Properties predicted by machine learning for possibly hypothetical materials (not calculations).

compound & space group & method & remark & result \\
\hline
amorphous Al67Fe33 oxynitride with 52% N & - & ML-r²SCAN+rVV10 & a learned potential made the glass & Young's modulus 169 GPa \\
In$_{0.625}$Al$_{0.0625}$Ga$_{0.3125}$As/In$_{0.5}$Al$_{0.3125}$Ga$_{0.1875}$As heterojunction, coherently strained to (001)-oriented In$_{0.5}$Al$_{0.5}$As & - & ML-HSE06 + spin-orbit coupling & this method failed a lab check & electron barrier from the first layer into the second 0.32 eV \\
crystalline Mo$_3$NbC$_4$ electrode on a-HfSiO$_4$, interfacial oxygen 2 nm⁻² & - & ML-DFT (r2SCAN) & a learned potential made the glass & unrelaxed work of separation 1.63 J/m² \\
Mn$_2$Zn$_{15}$Cu$_5$Ge$_8$Pd$_2$O$_{32}$ & P2$_1$/c, No. 14 & ML-DFT (r2SCAN) & - & shear modulus 43.1 GPa \\
Cs$_2$TiSe$_3$ & Cmcm, No. 63 & ML-r²SCAN and r²SCAN+rVV10 & - & static dielectric constant 11.0 \\
(22-1) NbSbO$_5$ surface & P-1, No. 2 & ML-DFT (r2SCAN) & - & surface energy 1.06 J/m² \\
CaLa$_4$Zn$_2$InSb$_4$ & P-3m1, No. 164 & ML-DFT (r2SCAN) & - & predicted band gap 0.00 eV \\
BiPtTe & Pmn2$_1$, No. 31 & ML-r²SCAN+rVV10 & - & plasma frequency 4.40 eV \\